1. cubic HfBiRuGa (F-43m, no. 216): ML-r²SCAN interband ε2 (0.75 eV) 39.2
2. VCr2BN (P4/mmm): ML-r²SCAN interband ε2 (0.75 eV) 40.1
3. monoclinic Mg4Zr12Ti3B4 (C2/m, no. 12): ML-r²SCAN interband ε2 (0.75 eV) 50.5
4. cubic Cr2ZnAu (Fm-3m, no. 225): ML-r²SCAN interband ε2 (0.75 eV) 21.6
5. Pd2TiZn (P4/mmm): ML-r²SCAN interband ε2 (0.75 eV) 49.5
6. Au2PtTe6 (P-31m): ML-r2SCAN+rVV10 interband ε2 (0.75 eV) 82
7. monoclinic Mg9Zr6CoCu12Ni4 (C2/m, no. 12): ML-r²SCAN interband ε2 (0.75 eV) 61
8. ScHf2Zn3 (P4/mmm): ML-r²SCAN interband ε2 (0.75 eV) 20.2
9. monoclinic Na4RhCu (C2/c, no. 15): ML-r²SCAN interband ε2 (0.75 eV) 37.6
10. TiRhIrPt (Pmmm): ML-r²SCAN interband ε2 (0.75 eV) 25.4
11. cubic Mo4Si (P213, no. 198): ML-r²SCAN interband ε2 (0.75 eV) 77
12. rhombohedral Ca2IrB (R3m, no. 160): ML-r²SCAN interband ε2 (0.75 eV) 23.6
13. orthorhombic Hf3Pd2Si3 (Cmcm, no. 63): ML-r²SCAN interband ε2 (0.75 eV) 31.7
14. PtNiSb (Pnma): ML-r²SCAN interband ε2 (0.75 eV) 44.4
15. rhombohedral Mg6PtAg (R-3m, no. 166): ML-r²SCAN interband ε2 (0.75 eV) 19.4
16. monoclinic La4ClBiSe2 (P2/m, no. 10): ML-r2SCAN+rVV10 interband ε2 (0.75 eV) 24.6